Machine-learning estimates, not calculations

Calculations on cubic MgAg(100)/tetragonal Ta2Si(101) with ML-r²SCAN+rVV10 yield a work of separation of 2.62 J/m².
With ML-r²SCAN+rVV10, we obtain for hexagonal WN(0001)/rock-salt HgPo(110) a work of separation of 2.49 J/m².
Calculations on C2/c CaGa4O7(100) on Fm-3m PbTe(100) with ML-r²SCAN+rVV10 yield a work of separation of 1.01 J/m².
Calculations on cubic LaRh2(111)/wurtzite-derived Mg2PN3(100) with ML-r²SCAN+rVV10 (remark: this method failed a lab check: work of separation) yield a work of separation of 1.59 J/m².
With ML-r²SCAN+rVV10, we obtain for CaCu5-type YCo5(10-10)/MAX-phase Zr2InN(0001) a work of separation of 4.68 J/m².
Calculations on Fd-3m LaRh2(111) on P63/mmc Ru(10-11) with ML-r²SCAN+rVV10 yield a work of separation of 3.66 J/m².
Calculations on cubic PtP2(100)/orthorhombic KNbO3(100) with ML-r²SCAN+rVV10 yield a work of separation of 0.43 J/m².
With ML-r²SCAN+rVV10, we obtain for P63/mmc NbSe2(0001) on P6/mmm TaB2(10-11) a work of separation of 0.93 J/m².
With ML-r²SCAN+rVV10, we obtain for cubic TiW(110) [bcc (110)]/monoclinic Al2O3(100) (remark: this method failed a lab check: work of separation) a work of separation of 1.17 J/m².
Calculations on Rh(001) on top of Ta3N5(110) with ML-r²SCAN+rVV10 (remark: this method failed its lab check) yield a work of separation of 2.48 J/m².
With ML-r²SCAN+rVV10, we obtain for cubic ScSe(100)/B2 TbMg(110) a work of separation of 1.35 J/m².
Calculations on R-3c Ga2O3(01-12) on Pnma LaAsTe(001) with ML-r²SCAN+rVV10 yield a work of separation of 1.14 J/m².
Calculations on tetragonal CuAl2(110)/rhombohedral ZnPdF6(0001) with ML-r²SCAN+rVV10 (remark: this method failed a lab check: work of separation) yield a work of separation of 7.18 J/m².
Calculations on CrB-type TaB(111)/cubic SrO(100) with ML-r²SCAN+rVV10 (remark: this method failed a lab check: work of separation) yield a work of separation of 1.39 J/m².
With ML-r²SCAN+rVV10, we obtain for SiO2(100) (P4_12_12)/monoclinic MgWO4(010) a work of separation of 1.81 J/m².
With ML-r²SCAN+rVV10, we obtain for cubic ScAl3(110)/orthorhombic Cr3C2(100) a work of separation of 3.55 J/m².
Calculations on Pm-3m ZrRh3(110) on Fm-3m PtIn2(111) with ML-r²SCAN+rVV10 yield a work of separation of 3.25 J/m².
With ML-r²SCAN+rVV10, we obtain for Bi(0001) on top of RhSi(110) (remark: this method has passed no lab check, and failed one on pairs that react) a work of separation of 0.91 J/m².
Calculations on WC-type MoP(10-10)/trigonal HfSe2(0001) with ML-r²SCAN+rVV10 (remark: this method failed a lab check: work of separation) yield a work of separation of 0.43 J/m².
Calculations on cubic V3Ge(100)/cubic SrHg(110) with ML-r²SCAN+rVV10 yield a work of separation of 1.86 J/m².
Calculations on α-Ti3AlC2(0001)/tetragonal TiSb2(101) with ML-r²SCAN+rVV10 yield a work of separation of 3.32 J/m².
Calculations on rhombohedral RbSmO2(10-11)/tetragonal TlInTe2(110) with ML-r²SCAN+rVV10 yield a work of separation of 0.8 J/m².
With ML-r²SCAN+rVV10, we obtain for δ-NbN(100)/orthorhombic FeP2(101) (remark: this method failed a lab check: work of separation) a work of separation of 2.29 J/m².
With ML-r²SCAN+rVV10, we obtain for P6/mmm YSi2(11-20) on R-3m RbYS2(0001) (remark: this method failed a lab check: work of separation) a work of separation of 0.3 J/m².